ML-r2SCAN shifted to the HSE06 gap with spin–orbit coupling gives Br2F4SbTl3 (space group C2, no. 5) an efficiency of an ideal solar cell 0.5 μm thick by direct absorption of 2 %. ML-r2SCAN+rVV10 shifted to the HSE06 gap gives AgCeLiSe3 (space group P21/m, no. 11) an efficiency of an ideal solar cell 0.5 μm thick by direct absorption of 27 %. ML-r2SCAN shifted to the HSE06 gap predicts that BrCa10I2N7Si (space group P222, no. 16) has an efficiency of an ideal solar cell 0.5 μm thick by direct absorption of 2 %. ML-r2SCAN+rVV10 shifted to the HSE06 gap gives Br2HLu (space group P63/mmc, no. 194) an efficiency of an ideal solar cell 0.5 μm thick by direct absorption of 0 %. ML-r2SCAN+rVV10 shifted to the HSE06 gap gives half-Heusler RhSbTh an efficiency of an ideal solar cell 0.5 μm thick by direct absorption of 23 %. ML-r2SCAN+U shifted to the HSE06 gap predicts that Sr2MnWO6 (space group Fm-3m) has an efficiency of an ideal solar cell 0.5 μm thick by direct absorption of 2 %. ML-r2SCAN shifted to the HSE06 gap predicts that BiNO5Pb (space group Cm, no. 8) has an efficiency of an ideal solar cell 0.5 μm thick by direct absorption of 1 %. ML-r2SCAN+rVV10 shifted to the HSE06 gap predicts that GeI4 (space group P1, no. 1) has an efficiency of an ideal solar cell 0.5 μm thick by direct absorption of 10 %.